Properties predicted by machine learning for possibly hypothetical materials (not first-principles results)

[ML-r2SCAN+rVV10 with HSE06 band edges] InGaAs2 (001) [zincblende (100)] on LaScO3 (001): VBO (InGaAs2 relative to LaScO3) = 3.09 eV
[ML-r2SCAN+rVV10 with HSE06 band edges] MgIn2S4 (100) on FeGa2 (001) (Fddd): VBO (MgIn2S4 relative to FeGa2) = -1.73 eV
[ML-r2SCAN+rVV10 with HSE06 band edges] Na2S5 (011) on Sc2O3 (110): VBO (Na2S5 relative to Sc2O3) = 1.35 eV
[ML-r2SCAN+rVV10 with HSE06 band edges] LiF (100) on InScSb2 (100) (P-4m2) [zincblende (110)]: VBO (LiF relative to InScSb2) = -5.82 eV
[ML-r2SCAN+rVV10 with HSE06 band edges] hexagonal MoS2 (0001) on SrGd2O4 (001) (remark: 4f levels left out): VBO (MoS2 relative to SrGd2O4) = 0.73 eV
[ML-r2SCAN+rVV10 with HSE06 band edges] ZrS3 (001) on GaF3 (10-14): VBO (ZrS3 relative to GaF3) = 5.77 eV
[ML-r2SCAN+rVV10 with HSE06 band edges] Ge (100) on YF3 (010): VBO (Ge relative to YF3) = 6.50 eV
[ML-r2SCAN+rVV10 with HSE06 band edges] PbTe (100) on Ta3N5 (110): VBO (PbTe relative to Ta3N5) = 1.27 eV
[ML-r2SCAN+rVV10 with HSE06 band edges] P3121 AlAsO4(10-12) on P63/mmc BN(0001): VBO (AlAsO4 relative to BN) = -3.19 eV
[ML-r2SCAN+rVV10 with HSE06 band edges] ZnGeAs2 (101) on TiS3 (001): VBO (ZnGeAs2 relative to TiS3) = 0.64 eV
[ML-r2SCAN+rVV10 with HSE06 band edges] ZrSiO4 (110) on Ca2ZnN2 (110): VBO (ZrSiO4 relative to Ca2ZnN2) = -3.72 eV
[ML-r2SCAN+rVV10 with HSE06 band edges] SrGa2Te4 (010) on CaB2O4 (001): VBO (SrGa2Te4 relative to CaB2O4) = 3.63 eV
[ML-r2SCAN+rVV10 with HSE06 band edges] CaCrO4 (101) on NaF (100): VBO (CaCrO4 relative to NaF) = 1.60 eV
[ML-r2SCAN+rVV10 with HSE06 band edges] KTbS2 (10-14) on AlInAs2 (001) [zincblende (100)] (remark: 4f levels left out): VBO (KTbS2 relative to AlInAs2) = -1.63 eV
[ML-r2SCAN+rVV10 with HSE06 band edges] SiGe (110) on La2O2Se (0001): VBO (SiGe relative to La2O2Se) = 1.80 eV
[ML-r2SCAN+rVV10 with HSE06 band edges] ZrS2 (0001) on AgBr (100): VBO (ZrS2 relative to AgBr) = -0.98 eV
[ML-r2SCAN+rVV10 with HSE06 band edges] rhombohedral Al2O3 (11-23) on Sm2O2Te (103), lattice match 2 (remark: 4f levels left out): VBO (Al2O3 relative to Sm2O2Te) = -3.45 eV
[ML-r2SCAN+rVV10 with HSE06 band edges] OsP2 (101) on CuAlTe2 (001), lattice match 2: VBO (OsP2 relative to CuAlTe2) = -0.09 eV
[ML-r2SCAN+rVV10 with HSE06 band edges] Immm Sr2PdO3(001) on R-3m GaGeTe(0001): VBO (Sr2PdO3 relative to GaGeTe) = -0.24 eV
[ML-r2SCAN+rVV10 with HSE06 band edges] R-3 La4Ti3O12(10-14) on Fm-3m GeTe(111): VBO (La4Ti3O12 relative to GeTe) = -3.54 eV
[ML-r2SCAN+rVV10 with HSE06 band edges] GaAsO4 (0001) on ZrSe2 (0001): VBO (GaAsO4 relative to ZrSe2) = -2.61 eV
[ML-r2SCAN+rVV10 with HSE06 band edges] Pnma SrCO3(001) on Fd-3m MgAl2O4(111): VBO (SrCO3 relative to MgAl2O4) = -0.99 eV
[ML-r2SCAN+rVV10 with HSE06 band edges] CoAl2O4 (100) on BP (110): VBO (CoAl2O4 relative to BP) = -1.96 eV
[ML-r2SCAN+rVV10 with HSE06 band edges] P-3m1 CaO2H2(0001) on Cmcm Sr3Sn2O7(100): VBO (CaO2H2 relative to Sr3Sn2O7) = -1.27 eV
[ML-r2SCAN+rVV10 with HSE06 band edges] CaNb2O4 (010) on MgCO3 (10-14): VBO (CaNb2O4 relative to MgCO3) = 5.94 eV
[ML-r2SCAN+rVV10 with HSE06 band edges] CaZn2P2 (0001) on SiO2 (001) (P41212): VBO (CaZn2P2 relative to SiO2) = 3.77 eV
[ML-r2SCAN+rVV10 with HSE06 band edges] FeSi (110) on BaO (100): VBO (FeSi relative to BaO) = 1.53 eV
[ML-r2SCAN+rVV10 with HSE06 band edges] cubic GaN (110) on rhombohedral MoS2 (0001): VBO (GaN relative to MoS2) = -0.78 eV
[ML-r2SCAN+rVV10 with HSE06 band edges] AgCl (100) on SrTiO3 (100): VBO (AgCl relative to SrTiO3) = 1.16 eV
[ML-r2SCAN+rVV10 with HSE06 band edges] TiP2S6 (110) on AgScO2 (0001): VBO (TiP2S6 relative to AgScO2) = -1.18 eV
[ML-r2SCAN+rVV10 with HSE06 band edges] AlSb (110) on SrN2O6 (110): VBO (AlSb relative to SrN2O6) = 4.89 eV
[ML-r2SCAN+rVV10 with HSE06 band edges] P (010) on SrV2O6 (100): VBO (P relative to SrV2O6) = 3.83 eV